Rough figures, taken from calculations and perturbed at random

- gallium nitride (GaN), Zr hopping between interstitial positions, 4+ charge state: approximate HSE06 (remark: In r2SCAN a form with the displaced host atom further from the guest, or the host further rearranged, lies up to 0.2 eV below the lowest compact form) migration energy in the (0 0 1) plane 1.14 eV
- tetragonal strontium titanate (space group I4/mcm), S hopping between interstitial positions, neutral charge state: approximate HSE06 3D migration barrier 0.94 eV
- molybdenum (Mo), C hopping between interstitial positions: approximate r2SCAN 3D migration barrier 1.01 eV
- MgO (space group Fm-3m), Ge migration by the interstitial mechanism, rock-salt, charge 0: approximate HSE06 migration energy in the (1 1 1) plane 0.47 eV
- orthorhombic disilicon dinitride oxide (space group Cmc21), Zr hopping between interstitial positions, 2+ charge state, unpaired electrons: 2: approximate r2SCAN migration barrier E_m in the [0 0 1] direction 1.12 eV
- ZnO (space group P63mc), S migration by the interstitial mechanism, wurtzite, charge +2: approximate r2SCAN migration energy in the (0 0 1) plane 0.94 eV
- copper (Cu), He hopping between interstitial positions: approximate r2SCAN 3D migration barrier 0.27 eV
- diamond-cubic carbon (space group Fd-3m), diffusion of C-site B via C vacancies, 2- charge state, unpaired electrons: 1: approximate r2SCAN 3D migration barrier 3.09 eV
- 4H-silicon carbide (space group P63mc), Cr hopping between interstitial positions, neutral charge state: approximate r2SCAN (remark: At the highest saddle the closed shell isn't the lowest electronic state; If the spin changes on the way, to 2 unpaired electrons, the barrier in r2SCAN in the smaller cell could be as low as 3.01 eV; If the spin changes on the way, to 4 unpaired electrons, the barrier in r2SCAN could be as low as 2.60 eV; If the spin changes on the way, to 4 unpaired electrons, the barrier in HSE06 could be as low as 2.50 eV) migration energy in the (0 0 1) plane 3.39 eV
- titanium nitride (TiN), H hopping between interstitial positions: approximate r2SCAN 3D migration barrier 0.21 eV
- ordered crystalline IGZO (space group P2/m), Ge hopping between interstitial positions, 4+ charge state: approximate r2SCAN (remark: In r2SCAN a form with the displaced host atom further from the guest, or the host further rearranged, lies up to 0.9 eV below the lowest compact form) migration barrier E_m in the [0 1 0] direction 0.77 eV
- α-quartz silica (space group P3221), Zr hopping between interstitial positions, 2+ charge state, unpaired electrons: 2: approximate HSE06 migration barrier E_m in the [0 0 1] direction 0.14 eV
- corundum alumina (space group R-3c), Fe hopping between interstitial positions, 3+ charge state, unpaired electrons: 1: approximate HSE06 (remark: 1 of the search's elastic bands or relaxations gave no result, which could hide a lower path; If the spin changes on the way, to 3 unpaired electrons, the barrier in r2SCAN in the smaller cell could be as low as 3.35 eV; If the spin changes on the way, to 5 unpaired electrons, the barrier in r2SCAN could be as low as 2.87 eV; In HSE06 the form with 5 unpaired electrons is 0.38 eV lower, and its own barrier is 2.80 eV) migration barrier E_m in the [0 0 1] direction 3.46 eV
- ordered zincblende InGaAs2 (space group P-4m2), Sn hopping between interstitial positions, 2+ charge state: approximate HSE06 (remark: In r2SCAN a form with the displaced host atom further from the guest, or the host further rearranged, lies up to 0.1 eV below the lowest compact form) migration energy in the (0 0 1) plane 1.17 eV
- monoclinic zirconia (space group P21/c), Ar hopping between interstitial positions, neutral charge state: approximate r2SCAN migration energy in the (1 0 0) plane 1.92 eV
- In2O3 (space group Ia-3), Br migration by the interstitial mechanism, bixbyite, charge -1: approximate HSE06 (remark: In r2SCAN a form with the displaced host atom further from the guest, or the host further rearranged, lies up to 0.3 eV below the lowest compact form) 3D migration barrier 2.06 eV